ML-r2SCAN+rVV10 with HSE06 band edges gives HgF2 (111) (Fm-3m)/CaO2 (001) (I4/mmm) a valence band offset (HgF2 relative to CaO2) of -1.3 eV.